Surrogate-model predictions for possibly hypothetical materials (not simulated directly)

[ML-r²SCAN] Co₉MgPt₄ZnZr (#162): hydrostatic bulk modulus = 177 GPa
[ML-r2SCAN+rVV10] As₁₆GeSi₃Sn₂Zn₉ (#121): hydrostatic bulk modulus = 70 GPa
[ML-r²SCAN] La2IrPdAg (P4/nmm): hydrostatic bulk modulus = 78 GPa
[ML-r²SCAN] AlC₃W₃Y (#1): hydrostatic bulk modulus = 211 GPa
[ML-r²SCAN] Lu₂N₃Na₂Zr₄ (#194): hydrostatic bulk modulus = 67 GPa
[ML-r²SCAN] Rh4Ag3 (I4/mmm): hydrostatic bulk modulus = 172 GPa
[ML-r²SCAN] B₆F₂O₂₄Si₃Y₆Zn (#156): hydrostatic bulk modulus = 165 GPa
[ML-r²SCAN] InRu₂Ta (#123): hydrostatic bulk modulus = 222 GPa
[ML-r²SCAN] LaMnORu (#129): hydrostatic bulk modulus = 106 GPa
[ML-r²SCAN] Au₂Co₁₂Fe₃Pd₃Ti₄ (#160): hydrostatic bulk modulus = 181 GPa
[ML-r²SCAN] Cr₃GeTa₂ (#166): hydrostatic bulk modulus = 250 GPa
[ML-r2SCAN+U] NiO₄Tm₂ (#74): hydrostatic bulk modulus = 153 GPa